Surrogate-model predictions

rock-salt MgO, Sr on Mg's site next to interstitial Mn by surrogate HSE06 (remark: shallow levels aren't counted) => E(+3/+2) − E_VBM 1.68 eV
cubic Sc2O3 (Ia-3), first-neighbour pair formed by Mn substituting for Sc and a vacant O site by ML-HSE06 (remark: shallow levels aren't counted) => (+1/0) level measured from the valence band maximum 3.73 eV
baddeleyite-type HfO2, lutetium replacing a hafnium atom beside substitutional boron on the hafnium sublattice by ML-predicted HSE06 (remark: shallow levels aren't counted) => transition level above valence band (-2/-3) 5.5 eV
tungstenite (WS2) (P63/mmc), Nb atom occupying a W site paired with a Ti atom occupying a W site by ML-predicted HSE06 (remark: shallow levels aren't counted) => energy of the -2/-3 transition above the valence band top 1.25 eV
Si2N2O (Cmc21), Sn at a site normally held by Si with Nb occupying one Si site as its nearest neighbour by surrogate HSE06 (remark: shallow levels aren't counted) => ε(+1/0) above the valence band maximum 3.23 eV
hexagonal La2O3, Te on O's site next to interstitial Na by estimated HSE06 (remark: shallow levels aren't counted) => transition level above valence band (+1/-1) 4.96 eV
diamond, interstitial Cu next to interstitial Li by surrogate HSE06 (remark: shallow levels aren't counted) => thermodynamic +2/+1 level above the valence band 1.73 eV
rutile GeO2 (P42/mnm), vacant Ge site and I substituting for O on neighbouring sites by estimated HSE06 (remark: shallow levels aren't counted) => (0/-1) level measured from the valence band maximum 1.72 eV
bulk 2H-MoS2, Cu_Mo-Si_Mo complex by estimated HSE06 (remark: shallow levels aren't counted) => 0/-1 level relative to the VBM 0.17 eV
bixbyite Y2O3, Na replacing an Y atom next to a Li_i interstitial by ML-estimated HSE06 (remark: shallow levels aren't counted) => energy of the +1/0 transition above the valence band top 0.69 eV
sapphire (Al2O3), nearest-neighbor pair of a Mo_Al substitution and Hf substituting for Al by ML-predicted HSE06 (remark: shallow levels aren't counted) => +3/+2 charge-state transition energy above the VBM 2.13 eV
ceria (CeO2), Ag on Ce's site next to P on Ce's site by ML-estimated HSE06 (remark: shallow levels aren't counted) => +1/0 ionization level above the VBM 0.78 eV
zinc-blende BAs, As_B-La_B pair by ML-estimated HSE06 (remark: shallow levels aren't counted) => +2/+1 level relative to the VBM 0.87 eV
Si-I, Ag_Si-Se_Si pair by surrogate HSE06 (remark: shallow levels aren't counted) => position of the +2/+1 level above the VBM 0.02 eV
rutile TiO2, extra C atom between lattice sites directly beside the V_Ti defect by surrogate HSE06 (remark: shallow levels aren't counted) => position of the +4/0 level above the VBM 0.73 eV
wurtzite GaN, As at a N site next to Ga in place of one N atom by ML-HSE06 (remark: shallow levels aren't counted) => ε(0/-1) − E_V 2.68 eV
wurtzite BeO (P63mc), Ti on Be's site next to interstitial vanadium (V, which isn't a vacancy) by surrogate HSE (remark: shallow levels aren't counted) => E(3+/4+) - E_VBM 2.7 eV
wurtzite AlN (P63mc), nearest-neighbor pair of an iron atom at an interstitial site and manganese in place of one aluminum atom by surrogate HSE06 (remark: shallow levels aren't counted) => location of ε(+1/0) above the valence band edge 1.98 eV
zinc-blende GaAs (F-43m), Cl on the As sublattice and the In_Ga substitutional defect side by side by estimated HSE06 (remark: shallow levels aren't counted) => energy of the +2/0 transition above the valence band top 0.89 eV
germanium, Li atom at an interstitial site beside Te on the Ge site by ML-estimated HSE06 (remark: shallow levels aren't counted) => +3/+1 thermodynamic level (from VBM) 0.44 eV
β-Si3N4, hafnium substituting for silicon next to a P_N substitution by ML-HSE06 (remark: shallow levels aren't counted) => transition level above valence band (+3/+2) 0.48 eV
4H-SiC (P63mc), Pd in place of one C atom paired with Si substituting for C by ML-predicted HSE06 (remark: shallow levels aren't counted) => thermodynamic charge transition level (-1/-2) from the valence band 2.92 eV
zinc-blende GaP (F-43m), Cd_Ga-F_P pair by ML-predicted HSE06 (remark: shallow levels aren't counted) => ε(0/-1) above the valence band maximum 1.49 eV
β-Ga2O3 (C2/m), Ti_Ga-Y_Ga pair by estimated HSE06 (remark: shallow levels aren't counted) => ε(+1/0) − E_V 3.62 eV
Cu2O (Pn-3m), single Sc atom replacing Cu with an interstitial K atom as its nearest neighbour by surrogate HSE06 (remark: shallow levels aren't counted) => +2/+1 ionization level above the VBM 0.97 eV
HfZrO4 (Pc), Mg replacing a Hf atom paired with a Na_i interstitial, an ordered alloy by ML-estimated HSE06 (remark: shallow levels aren't counted) => E(+1/-1) − E_VBM 0.9 eV
hafnon (HfSiO4), first-neighbour pair formed by Sr occupying one Si site and Sc substituting for Hf by ML-estimated HSE06 (remark: shallow levels aren't counted) => transition level for 0/-1 relative to the VBM 1.33 eV
h-BN, oxygen at a nitrogen site paired with tin in place of one boron atom by ML-predicted HSE06 (remark: shallow levels aren't counted) => transition level for +1/0 relative to the VBM 1.61 eV
SiGe, ordered as zinc blende (the real alloy is random), interstitial Be next to interstitial O by ML-HSE06 (remark: shallow levels aren't counted) => energy of the +2/0 transition above the valence band top 0.35 eV
crystalline InGaZnO4, with Ga and Zn ordered in rows, Si at an In site paired with an extra, interstitial Mn atom by surrogate HSE06 (remark: shallow levels aren't counted) => transition level above valence band (+2/+1) 2.46 eV
α-quartz SiO2, Zn_Si-V_Si pair by ML-predicted HSE06 (remark: shallow levels aren't counted) => E(-2/-4) − E_VBM 5.7 eV
bixbyite In2O3, Mn_i defect adjacent to Ti on the In sublattice by estimated HSE06 (remark: shallow levels aren't counted) => energy of the +3/+2 transition above the valence band top 1.58 eV